* MoW6Nb (space group #123): ML-r2SCAN plasma frequency 6.6 eV
* ZrO2 with a HfAl overlayer: ML-r2SCAN (remark: a learned potential made the glass; this method failed a lab check) effective work function 3.8 eV
* ZnCdGe2N4 (space group #82), aluminum on the zinc site, defect formation energy minimized over growth conditions: ML-r2SCAN with HSE06 band edges (remark: further charges may be stable) formation energy with Fermi level in mid gap -0.6 eV
* Ti6CrAgTe6Se6 (space group R-3): ML-r2SCAN shear modulus 24 GPa
* amorphous 57Al2O3·29Nb2O5·14Sc2O3: ML-r2SCAN with HSE06's shift (remark: a learned potential made the glass; this method failed a lab check) predicted Tauc gap 4.5 eV
* Rh7IrSn8Sc8 (space group #8): ML-r2SCAN bulk modulus 120 GPa
* LiSrCuO2 (space group R-3m): ML-HSE06 static permittivity 10
* amorphous Hf83Ge12N5 oxide: ML-r2SCAN (remark: a learned potential made the glass) static dielectric constant 17
* solid solution of magnesium in cobalt at a temperature of 550 K: ML-r2SCAN free energy of segregation to grain boundaries -0.5 eV
* solid solution of iodine in aluminum at a temperature of 450 K: ML-r2SCAN free energy of segregation to grain boundaries -1.8 eV
* ZrO2 with a crystalline Hf3NbC4 overlayer, interfacial oxygen 2 nm⁻²: ML-r2SCAN (remark: a learned potential made the glass) unrelaxed work of separation 4.3 J/m²
* amorphous SiO2/HfO2 with an oxide layer of Rb: ML-r2SCAN (remark: a learned potential made the glass; this method failed a lab check; the HfO2 is largely crystalline) threshold shift -2.19 V
* Ba2Nb2Cr4As5 (space group I4/mmm): ML-r2SCAN shear modulus 35 GPa
* amorphous Al40Hf36Zr24 oxynitride with 15% N: ML-r2SCAN+rVV10 (remark: a learned potential made the glass) Young's modulus 153 GPa
* Mg4CuO5 (space group #8): ML-r2SCAN+U shear modulus 102 GPa
* Ga5Mg6N (space group #167): ML-r2SCAN predicted band gap 0.0 eV